Surrogate-model predictions

crystal, system, functional, remark, E(0/-2) − E_VBM [eV]
ferroelectric orthorhombic HfO2, Se on O's site next to Se on O's site, surrogate HSE06, shallow levels aren't counted, 5.66